Neural-network predictions for materials that may not exist

Calculations on the (110) surface of SrSe in Fm-3m (from the bulk band edges) with ML-r2SCAN+rVV10 yield a valence band maximum below the vacuum level of 4.85 eV.
Calculations on silicon lanthanum oxynitride glass (Si0.54La0.46O1.64N0.086) with ML-HSE06 (remark: a learned potential made the glass) yield a predicted gap with tail states of 5.18 eV.
With ML-r²SCAN, we obtain for Au5Pd6Mg in Cmmm, #65 a Drude plasma frequency of 5.34 eV.
With ML-PBE0, we obtain for Hf3Mg2O8 in C2/m, #12 (remark: without LO-TO splitting) a maximum zone-center phonon frequency (no LO-TO splitting) of 697 cm⁻¹.
With ML-r2SCAN+rVV10, we obtain for amorphous Sn71Zr21Ga8 oxide (remark: a learned potential made the glass) a ΔEf of -2.15 eV/atom.
With ML-r2SCAN+rVV10, we obtain for P3121 IrGe4(0001) on Pnma TiSi(001) (remark: this method failed a lab check) a work of separation per unit area of 2.60 J/m^2.
Calculations on amorphous La76Hf24 oxide with ML-r2SCAN with HSE06's shift (remark: a learned potential made the glass; this method failed a lab check) yield a predicted optical band gap (Tauc) of 5.13 eV.
Calculations on In0.875Ga0.125As/GaAs0.1875Sb0.8125 on AlP(001) with ML-HSE06 with spin–orbit coupling (remark: this method failed a lab check) yield a ΔEv (first layer relative to the second layer) of -0.68 eV.
Calculations on the TaP (101)/BaGeO3 (001) interface with ML-r2SCAN+rVV10 with HSE06 band edges (remark: this method failed a lab check) yield an electron Schottky barrier of 0.58 eV.
Calculations on S0.65As0.21In0.14 glass with ML-r2SCAN+rVV10 (remark: a learned potential made the glass) yield a Young modulus of 21.2 GPa.
Calculations on S0.43Si0.26Sb0.17Ga0.14 glass with an ML model of a learned potential yield a mass density of 3.23 g/cm3.
Calculations on the AlSb/In0.5625Al0.4375As interface on a (001) In0.1875Ga0.8125Sb substrate with ML-HSE06 with spin–orbit coupling (remark: this method failed a lab check) yield a ΔEc (second layer relative to the first layer) of -0.95 eV.
With ML-r²SCAN, we obtain for Zn3Sr in P-43m, #215 a bulk modulus of 47.5 GPa.
With ML-r2SCAN with HSE06's shift, we obtain for Si0.84B0.11Sr0.05O1.9 glass (remark: a learned potential made the glass; this method failed a lab check) a predicted optical band gap (Tauc) of 7.46 eV.
With ML-HSE06, we obtain for the (1-10) facet of WZn3Mg5Si3O17 in P1, #1 (from the bulk band edges) a valence band maximum below the vacuum level of 8.19 eV.
Calculations on the (10-1) surface of Ti3NbCo in C2/m with ML-r²SCAN yield an electron work function of 3.68 eV.
Calculations on a FePt/O-terminated diamond (110) Schottky junction with ML-r2SCAN with HSE06 band edges (remark: this method failed a lab check) yield an electron Schottky barrier of 3.53 eV.
Calculations on FeCo (110)/YVO4 (100) with ML-r2SCAN+rVV10 (remark: this method failed a lab check) yield a work of separation per unit area of 1.19 J/m^2.
With ML-r2SCAN+rVV10 with HSE06 band edges, we obtain for the ML InSe/Re (10-10) interface (remark: this method failed a lab check) an electron Schottky barrier of 1.05 eV.
With ML-r2SCAN+rVV10, we obtain for B12H8F2N2 in P21/c, #14 an electron band mass of 3.2 m₀.
Calculations on CdBa3 in P42/n, #86 with ML-PBEsol yield a shear modulus of 6.1 GPa.
With ML-r²SCAN, we obtain for the (321) facet of CuFe2O4 in P4/ncc, #130 a valence band maximum below the vacuum level of 5.42 eV.
With ML-HSE06, we obtain for the (01-12) facet of WTl6O6 in R-3, #148 (from the bulk band edges) a valence band maximum below the vacuum level of 4.96 eV.
With ML-HSE06, we obtain for MoMgO4 in P21/c, #14 a predicted band gap of 5.34 eV.